Estimated by a model fitted to DFT

## Ti4O5(101) on an Ag3PS4(010) substrate
estimated r2SCAN+rVV10 results
remark: this method failed a lab check: work of separation
work of separation: 2.93 J/m²

## Nb5B6(010) on a MgPd(100) substrate
estimated r2SCAN+rVV10 results
work of separation: 4.85 J/m²

## Ca4As2O(001) on a Si2CN4(100) substrate
estimated r2SCAN+rVV10 results
work of separation: 1.37 J/m²

## CsCuO(110) on a WS2(0001) substrate
estimated r2SCAN+rVV10 results
work of separation: 0.25 J/m²